Surrogate-model predictions

When the B_C-N_i complex in C (space group Fd-3m) is calculated with ML-estimated HSE06, the binding energy of the pair in charge state 0 is 2.01 eV.
When the C monovacancy immediately neighbouring a single Lu atom replacing Si in 4H-SiC is calculated with ML-HSE06, the binding energy (positive if they attract) (Lu_Si(-1) + v_C(-1) → Lu_Si–v_C(-2)) is 2.92 eV.
We ran ML-HSE06 on Hf on Si's site next to Li on Si's site in β-Si3N4 and found that its pair binding energy at total charge 0 is 0.71 eV.
When a complex of the N_O substitutional defect and the Zr-on-Sr substitution at nearest-neighbour separation in antiferrodistortive SrTiO3 is calculated with ML-estimated HSE06, the association energy for N_O(+2) + Zr_Sr(+2) → N_O–Zr_Sr(+4) is 0.28 eV.
When a nearest-neighbor pair of Ni substituting for Be and Hf substituting for Be in wurtzite BeO (space group P63mc) is calculated with ML-estimated HSE06, the energy released by the reaction Hf_Be(-2) + Ni_Be(-2) → Hf_Be–Ni_Be(-4) is 0.12 eV.
When Be on Si's site next to interstitial H in α-quartz SiO2 is calculated with surrogate HSE06, the stabilization energy of the pair in Be_Si(-2) + H_i(+1) → Be_Si–H_i(-1) is 3.97 eV.
We ran surrogate HSE06 on Ta on In's site next to a vacancy of P in zinc-blende InP (space group F-43m) and found that its binding energy (positive if they attract) (between neutral defects) is 1.26 eV.
We ran ML-predicted HSE06 on a single Te atom replacing O with the Re-on-Al substitution as its nearest neighbour in α-Al2O3 (space group R-3c) and found that its pair binding energy for a Fermi level at mid-gap is 0.87 eV.
We ran surrogate HSE06 on a complex of an empty La lattice site and the C-on-O substitution at nearest-neighbour separation in hexagonal La2O3 and found that its binding energy (attraction positive) for C_O(-1) + v_La(-3) → C_O–v_La(-4) is -0.29 eV.
We ran estimated HSE06 on a complex of a Ni atom at an interstitial site and an extra, interstitial O atom in bixbyite Y2O3 and found that its binding energy (positive if they attract) (Ni_i(0) + O_i(-2) → Ni_i–O_i(-2)) is 0.28 eV.
When Mg on the Ga sublattice immediately neighbouring substitutional Ge on the Ga site in zinc-blende GaAs is calculated with ML-HSE06, the binding energy (positive if they attract) (between neutral defects) is 1.64 eV.
We ran estimated HSE06 on the nearest-neighbour pair of the Be_Zr substitutional defect and W substituting for Zr in monoclinic ZrO2 (space group P21/c) and found that its binding energy (positive if they attract) (Be_Zr(-2) + W_Zr(+1) → Be_Zr–W_Zr(-1)) is 0.72 eV.